Machine-learning estimates for materials that may not exist:

| crystal | space group | system | theory | remark | charge-state transition level (0/−) referenced to the VBM [eV] |
|---|---|---|---|---|---|
| YMo₂BiO₉ | C2/c | substitutional fluorine impurity at the oxygen site (F(O)) | ML-HSE06 | further charges may be stable | 4.10 |
| HgBeTe₂ | I4̄2d | substitutional silver impurity at the mercury site (Ag(Hg)) | ML-r2SCAN+rVV10 with HSE06 band edges | further charges may be stable | 0.05 |
| ZnZrN₂ | P3m1 | substitutional lithium impurity at the zinc site (Li(Zn)) | ML-HSE06 | further charges may be stable | 0.00 |
| C₈H₁₄O₄ | P2₁/c | substitutional vanadium impurity at the hydrogen site | ML-HSE06 | further charges may be stable | 5.27 |
| yttrium(III) oxide | Ia3̄ | substitutional magnesium impurity at the yttrium site (Mg(Y)) | ML-PBE0 | further charges may be stable | 1.47 |
| copper gallium telluride | I4̄2d | substitutional nickel impurity at the copper site (Ni(Cu)) | ML-r2SCAN+rVV10 with HSE06 band edges | further charges may be stable | 0.95 |
| BaBiSbO6 | P-31c | Sn on Bi's site | ML-r2SCAN with HSE06 band edges | further charges may be stable | 1.68 |
| ordered Ca₀.₅Sr₀.₅GeO₃ | C2/c | substitutional gallium impurity at the germanium site (Ga(Ge)) | ML-HSE06 | further charges may be stable | 1.36 |
| Ga4AsP3 | P-43m | V on Ga's site | ML-HSE06 | further charges may be stable | 1.45 |
| Na3LiLa4Mn8As8O4 | Pnma | F on O's site | ML-HSE06 | further charges may be stable | 1.25 |
| BaMgZnV₂O₈ | Iba2 | substitutional lead impurity at the barium site (Pb(Ba)) | ML-HSE06 | further charges may be stable | 4.09 |
| NaW2O5(PO4) | P212121 | P vacancy | ML-DD-RSH-CAM | further charges may be stable | 2.63 |
| AgGaTeS | I2₁2₁2₁ | tellurium vacancy (V(Te)) | ML-HSE06 | further charges may be stable | 1.07 |
| Ta2AsS10 | P21212 | S on Ta's site | ML-HSE06 | further charges may be stable | 0.85 |
| Ag₂InYTe₄ | I4̄ | silver vacancy (V(Ag)) | ML-HSE06 | further charges may be stable | 0.07 |
| C5H6AgClN2O4 | R-3m | interstitial Cl | ML-HSE06 | further charges may be stable | 1.81 |
| ordered CuIn₀.₅Ga₀.₅S₂ | I4̄ | copper vacancy (V(Cu)) | ML-DD-RSH-CAM | further charges may be stable | 0.24 |
| LiYO2 | R-3m | Li on Y's site | ML-HSE06 | further charges may be stable | 0.98 |
| aluminum trifluoride | Cmcm | interstitial copper (Cuᵢ) | ML-r2SCAN with HSE06 band edges | further charges may be stable | 8.44 |
| yttrium tantalate | C2/c | substitutional cobalt impurity at the tantalum site (Co(Ta)) | ML-r2SCAN with HSE06 band edges | further charges may be stable | 1.39 |
| WO2 | R3m | W on O's site | ML-r2SCAN+rVV10 with HSE06 band edges | further charges may be stable | 1.41 |
| ordered Ge₀.₁₂₅Si₀.₈₇₅ | I2₁3 | substitutional gallium impurity at the germanium site (Ga(Ge)) | ML-HSE06 | further charges may be stable | 0.04 |
| LaNbO4 | I41/a | Hf on La's site | ML-HSE06 | further charges may be stable | 5.46 |
| ordered Ga₀.₇₅Al₀.₂₅P | P4̄3m | phosphorus self-interstitial (Pᵢ) | ML-HSE06 | further charges may be stable | 1.38 |
| ZnGaF5 | C2221 | Co on Zn's site | ML-r2SCAN with HSE06 band edges | further charges may be stable | 6.43 |
| ordered Mg₀.₅Cd₀.₅GeAs₂ | I4̄ | substitutional boron impurity at the germanium site (B(Ge)) | ML-r2SCAN+rVV10 with HSE06 band edges | further charges may be stable | 0.00 |
| aluminum nitride | F4̄3m | nitrogen antisite on the aluminum site (N(Al)) | ML-DD-RSH-CAM | further charges may be stable | 3.60 |
| cadmium(II) sulfide | P6₃mc | substitutional germanium impurity at the cadmium site (Ge(Cd)) | ML-r2SCAN+rVV10 with HSE06 band edges | further charges may be stable | 2.49 |
| SrCaAsF | P4/nmm | substitutional carbon impurity at the arsenic site (C(As)) | ML-r2SCAN with HSE06 band edges | further charges may be stable | 1.25 |
| SnZrC₂ | Pna2₁ | substitutional iron impurity at the tin site (Fe(Sn)) | ML-HSE06 | further charges may be stable | 0.52 |
| pyrite-type magnesium peroxide | - | substitutional vanadium impurity at the oxygen site | ML-r2SCAN with HSE06 band edges | further charges may be stable | 4.28 |
| lithium selenogallate | Pmc2₁ | lithium vacancy (V(Li)) | ML-DD-RSH-CAM | further charges may be stable | 0.79 |